Estimates, from a fitted model

# ML-estimated fundamental band gap [electronvolts]; ML-estimated highest phonon frequency [cm⁻¹]
aluminum indium arsenide Al0.4In0.6As 1.32 363
CoSi3SeO10 4.09 1155
AuSb(SeI)2 1.31 248
lithium sodium sulfide Li1.9Na0.1S 4.33 426
barium lithium silver antimonide BaLi0.95Ag0.05Sb 1.02 326
AgLa3S7Sn 2.41 383
copper scandium titanium sulfide CuSc0.79Ti1.21S4 0.53 390
zirconium thallium silver selenide ZrTlAgSe3 0.90 221
lithium zinc vanadium oxide Li0.95Zn0.05V2O5 1.23 1019
bismuth molybdenum tungsten oxide Bi2Mo2.88W0.12O12 2.90 964
GaSb0.82As0.18 0.64 247
InH5Se2S8 2.49 1898
LiNd(CO3)2 6.18 1499
In2FeS3.67Se0.33 1.35 365
hafnium zirconium oxide Hf0.08Zr0.92O2 5.26 749
gallium aluminum lanthanum oxide Ga0.1Al0.9LaO3 5.61 762
Gd0.95Nd0.05SI 3.34 301
manganese nickel oxide Mn0.5Ni0.5O 3.26 418
rubidium lithium lead iodide Rb0.82Li0.18PbI3 1.99 158
cobalt nickel oxide Co2.66Ni0.34O4 1.36 669
Rb4InAg2I3Br6 2.73 202
Ba2CaN2 1.41 479
Zn0.75Cd2.25Hg2S4Se (I-4m2, #119) 1.41 326
CaCd2Ga2Sb2O11 3.64 789
cobalt copper bismuth selenide Co0.105Cu0.315Bi2Se3 (R-3m, #166) 0.65 188
Ba2InPS5 2.84 496
N16H15 5.67 3280
Sn2.92Ge0.08Ru2 0.12 265
potassium gadolinium oxide KGdO2 5.28 449
NaInTe1.9Se0.1O6 4.06 763
gallium nickel selenide Ga2NiSe4 1.17 309
Cs2AgBiBr1.5F4.5 3.03 378